Surrogate-model predictions

We ran ML-predicted r2SCAN+rVV10 on the CoGa$_{3}$(111)/YGe(010) interface and found that its work of separation (WoS) is 2.17 J/m^2.